Formula	Space group	Case	Method	Remark	Result
Ta5Si3 (110) (I4/mcm) on top of NaI (100) (Fm-3m)	-	-	ML-r2SCAN+rVV10 with HSE06 band edges	this method failed a lab check	barrier height ΦBn 1.1 eV
non-crystalline La0.37Ge0.36Al0.27O1.12N0.373	-	-	an ML model of a learned potential	-	mass density 4.8 g cm⁻³
GaP0.625Sb0.375/Cd0.9375Mg0.0625S0.3125Se0.6875 heterostructure on GaAs0.25Sb0.75(001)	-	-	ML-HSE06+SOC	this method failed a lab check	VBO (GaP0.625Sb0.375 − Cd0.9375Mg0.0625S0.3125Se0.6875) 1.3 eV
YRb2SbS4	R-3m, no. 166	temperature: 300	ML-r2SCAN+rVV10	-	lattice contribution to the thermal conductivity at 300 K (directional average, single isotope per element, r2SCAN + BTE) 1.6 W/mK
Ca3Cu2Rh2P4	Pc	-	ML-r2SCAN	-	shear modulus G 48 GPa
film of Gd on AlGaN2 (0001)	-	-	ML-r2SCAN with HSE06 band edges	this method failed a lab check; 4f levels left out	barrier height ΦBn 0.9 eV
In2SrO4	Pnma, no. 62	substitutional Sn on the In site, in the growth that favours it most	ML-r2SCAN with HSE06 band edges	further charges may be stable	E_form (EF at midgap) -1.2 eV
Pd in W at 600 K	-	-	ML-r2SCAN	-	free energy of solute segregation to grain boundaries -1.5 eV
Ag12In4Zn3Mn9	I4mm, no. 107	-	ML-r2SCAN	without LO-TO splitting	highest optical phonon frequency at Γ 216 cm⁻¹
In0.5625Al0.4375P/In0.125Al0.875As heterostructure on In0.0625Ga0.9375As(001)	-	-	ML-HSE06+SOC	this method failed a lab check	CBO (In0.125Al0.875As − In0.5625Al0.4375P) 0.0 eV
NbN (100) (Fm-3m) on top of InS (101) (Pnnm)	-	-	ML-r2SCAN+rVV10 with HSE06 band edges	this method failed a lab check	barrier height ΦBn 0.4 eV
AlPt8La3	R3m, no. 160	-	ML-r2SCAN	-	free-carrier plasma frequency 2.8 eV
CuMnTi	P4/nmm, no. 129	(001) slab	ML-RPBE	-	RPBE ΔE_ads(*C) 0.6 eV
BiCs3F7	Cm, no. 8	-	ML-r2SCAN and HSE06	-	static dielectric constant κ 8
Al2CuSe4	I-4, no. 82	-	ML-r2SCAN+rVV10	-	formation energy per atom -0.7 eV per atom
film of InP3 on AlN (000-1)	-	-	ML-r2SCAN with HSE06 band edges	this method failed a lab check	barrier height ΦBn 2.1 eV
ordered Mg0.8Cd0.2Bi	P6_3/mmc, no. 194	-	ML-HSE06	-	estimated energy band gap 0.0 eV
HgCuAgSiS4	I-4, no. 82	substitutional Ba on the Hg site	ML-r2SCAN with HSE06 band edges	further charges may be stable	(0/+) thermodynamic transition level above the valence band edge 0.1 eV
amorphous SiO2/HfO2 with an oxide layer of 75% Sn and 25% Ta	-	-	ML-r2SCAN	a learned potential made the glass; this method failed a lab check; the HfO2 is largely crystalline	ΔVt -0.09 V
TiAl (101) coating on LaGaO3 (100) (orthorhombic perovskite structure)	-	-	ML-r2SCAN+rVV10 with HSE06 band edges	-	barrier height ΦBn 1.3 eV
Pt5Ge2	P6_3cm, no. 185	-	ML-r2SCAN	-	bulk modulus B0 197 GPa
Au2PtPd9	P4/mmm, no. 123	-	ML-r2SCAN	-	free-carrier plasma frequency 5.3 eV
Al5Ga2RbO2N6	Cmc2_1, no. 36	-	ML-r2SCAN+rVV10	-	estimated energy band gap 3.4 eV
amorphous Al45Zn34Hf21 oxynitride with 16% N	-	-	ML-r2SCAN with HSE06's shift	a learned potential made the glass; this method failed a lab check	estimated optical gap E_opt from Tauc extrapolation 3.9 eV